Machine-learning estimates for real and hypothetical materials.

[ML-r²SCAN+U] RbBiO(TeO4) [P212121]: highest long-wavelength LO phonon frequency ω_LO = 817 cm⁻¹
[ML-DFT-r2SCAN] Cu2NiGeS4 [I-42m], at 300 K: percent of heat-carrying phonon scattering due to four-phonon processes = 14
[ML-r²SCAN with HSE06 band edges] Ti2N2O [P-3m1], titanium-site chromium, in the growth limit that most favours this defect (remark: further charges may be stable): defect formation energy of the -1 charge state for E_F at the valence band edge = 1.7 eV
[ML-r²SCAN with spin–orbit coupling] Mg3WO6 [P21/c]: valence-band spin-splitting energy = 0.0 meV
[ML-HSE06 with spin–orbit coupling] GaSb0.875As0.125/aluminum antimonide heterojunction on InP(001): estimated band gap E_g of AlSb = 1.1 eV
[ML-DFT-r2SCAN] Sr3Mg2Al12Au10 [P-3]: imaginary relative permittivity (2nk) at 633 nm = 12
[ML-DFT-r2SCAN] Ba2RhP7 [P-4m2]: solar absorptivity of the opaque material = 59 %
[ML-DFT-r2SCAN] ZrMo2Mg [P4/nmm]: Re(ε) at 633 nm = 2